Predictions of a model fitted to DFT for possibly hypothetical materials (not calculations):

With ML-r²SCAN, we obtain for RbYMo<sub>2</sub>O<sub>8</sub> [P-3m1, #164] a mean electron mass of 1.66 electron masses.
Calculations on Hg<sub>6</sub>Th<sub>2</sub>O<sub>9</sub> [P2<sub>1</sub>/c, #14] with ML-r²SCAN yield a bulk modulus of 58 GPa.
With ML-r²SCAN, quasi-harmonic to first order, we obtain for Sc<sub>2</sub>Cr<sub>3</sub>Fe<sub>3</sub>N<sub>8</sub> [Pm-3m, #221] a mean linear thermal expansion at 300 K by r2SCAN of 7.2 10⁻⁶/K.
Calculations on the interface of β-(Al<sub>0.625</sub>Ga<sub>0.375</sub>)<sub>2</sub>O<sub>3</sub> with β-Al<sub>1.25</sub>In<sub>0.5</sub>Ga<sub>0.25</sub>O<sub>3</sub>, strained to β-Al<sub>0.25</sub>Ga<sub>1.75</sub>O<sub>3</sub> (−201) with an ML model of a dielectric-dependent hybrid + SOC (remark: this method failed a lab check) yield an electron barrier from the first layer into the second of -0.47 eV.